The following values are all machine-learning estimates of the named functional's results, rather than calculations or measurements. Some random noise has been added.

The table lists the ML-predicted HSE06 pair dissociation energy (energy needed to split the neutral pair into isolated neutral defects) for N at an interstitial site immediately neighbouring one Be atom in place of a host Ga atom in wurtzite GaN as 1.3 eV.
For a system consisting of the nearest-neighbour configuration of Nb substituting for Cu and a single Ti interstitial in Cu2O (Pn-3m), the ML-predicted HSE06 pair binding energy (neutral charge states, negative if unbound) is about 1.4 eV.
Going by ML-predicted HSE06, the neutral-pair binding energy for Ta at an interstitial site next to Mg at a site normally held by Al in AlN should be 6.0 eV.
With ML-predicted HSE06, the pair binding energy (energy of the isolated neutral defects minus that of the neutral pair) for an added Pd atom on top of the layer directly beside Re on the Mo sublattice in monolayer MoS2 is 1.6 eV.
The ML-predicted HSE06 result for the binding energy (cost of moving the two defects far apart, all species neutral) of Mo at an interstitial site adjacent to a single Ru interstitial in CdTe is about 3.12 eV.
Within ML-predicted HSE06, the pair binding energy (energy of the isolated neutral defects minus that of the neutral pair) for a defect pair in monoclinic HfO2 with interstitial Ti next to the Ba_Hf substitutional defect comes to about 6.4 eV.
In the case of the nearest-neighbour configuration of Te on the As sublattice and substitutional Ru on the B site in zinc-blende BAs, the binding energy (neutral pair relative to its separate neutral parts, positive if bound) from ML-predicted HSE06 is 0.5 eV.
Based on ML-predicted HSE06, the binding energy (energy released when two neutral defects form a neutral pair) for the V_Zn defect adjacent to the Cd-on-Zn substitution in ZnS is estimated at 0.61 eV.
